Approximate values: calculated results with some random noise added.

For the interface of InGaN (In fraction 0.1875) with InAlN (In fraction 0.3125) on ZnO(0001) (remark: this method failed a lab check: barrier for holes), the valence band lineup (first layer measured from the second layer) at the approximate HSE06+SOC level of theory is 0.06 eV.
For Si migration by the interstitial mechanism in ZnO (P63mc, wurtzite, charge +4), the activation barrier for 3D migration (upper bound) expected from approximate r2SCAN is about 2.77 eV.
What does approximate r2SCAN+rVV10 give for the unrelaxed work of separation W_sep of monolayer HfS2 on RuO2(110)? about 0.22 J m-2.
System: a vertical PtSSe/SiH heterostructure of monolayers; functional: approximate r2SCAN+rVV10 with HSE06 band edges; conduction band lineup (top layer measured from the bottom layer): about -0.8 eV.
